Machine-learning estimates, not calculations

compound & functional & remark & interfacial work of separation [J/m2] \\
\hline
gold (111)/chromium tribromide (0001) & ML-r2SCAN+rVV10 & this method failed a lab check: work of separation & 0.4 \\
antimony (0001)/ruthenium dioxide (100) & ML-r2SCAN+rVV10 & - & 0.8 \\
Fm-3m CoSi2(110) on R-3m KYS2(10-11) & ML-r2SCAN+rVV10 & this method failed a lab check: work of separation & 0.8 \\
lithium (110)/holmium (0001) & ML-r2SCAN+rVV10 & - & 1.5 \\
P6/mmm HfB2(0001) on Fd-3m Ge(110) & ML-r2SCAN+rVV10 & this method failed a lab check: work of separation & 3.6 \\
bismuth ruthenate (111)/indium disilicate (010) & ML-r2SCAN+rVV10 & this method failed a lab check: work of separation & 1.6 \\
Pnma TiB(001) on Pmmn TaNi3(010) & ML-r2SCAN+rVV10 & - & 5.6 \\
I4/mmm WSi2(001) on I4/m Nb5Te4(100) & ML-r2SCAN+rVV10 & - & 0.9 \\
nickel antimonide (10$\bar{1}$0)/zinc germanium phosphide (110) & ML-r2SCAN+rVV10 & this method failed a lab check: work of separation & 1.4 \\
calcium sulfide (100)/barium telluride (100) & ML-r2SCAN+rVV10 & - & 0.4 \\
FeAl$_3$Si$_2$ (001)/cubic tantalum nitride (100) & ML-r2SCAN+rVV10 & - & 2.7 \\
titanium (10$\bar{1}$0)/trigonal lanthanum oxide (01$\bar{1}$1) & ML-r2SCAN+rVV10 & this method failed a lab check: work of separation & 2 \\
P21/c MoO2(100) on P3121 GeO2(10-10) & ML-r2SCAN+rVV10 & this method failed a lab check: work of separation & 3.4 \\
hexagonal carbon (0001)/Cu$_2$CdSiTe$_4$ (001) & ML-r2SCAN+rVV10 & this method failed a lab check: work of separation & 0.3 \\
ruthenium (10$\bar{1}$1)/Co$_2$MnGa (100) & ML-r2SCAN+rVV10 & - & 5.7 \\
tantalum disulfide (0001)/gallium antimonide (111)A & ML-r2SCAN+rVV10 & this method failed a lab check: work of separation & 0.6 \\
P4/mmm MnPt(001) on I41/a BaMoO4(001) & ML-r2SCAN+rVV10 & this method failed a lab check: work of separation & 1.2 \\
YGa$_2$ (0001)/copper germanium telluride (101) & ML-r2SCAN+rVV10 & - & 2.4 \\
Ba(110) on SrMoO3(110) (cubic perovskite structure) & ML-r2SCAN+rVV10 & this method has passed no lab check, and failed one on pairs that react & 1.5 \\
molybdite-type molybdenum trioxide (100) covered by barium (110) & ML-r2SCAN+rVV10 & this method failed a lab check: a work of adhesion's change between two substrates & 3.8 \\
nickel chloride (0001)/trigonal lanthanum oxide (01$\bar{1}$1) & ML-r2SCAN+rVV10 & - & 0.4 \\
niobium diantimonide (001)/rhodium (111) & ML-r2SCAN+rVV10 & - & 4 \\
HfIr$_3$ (110)/phosphorus (010) & ML-r2SCAN+rVV10 & this method failed a lab check: work of separation & 4 \\
yttrium platinum antimonide (110)/titanium nickel tin (110) & ML-r2SCAN+rVV10 & - & 2.3 \\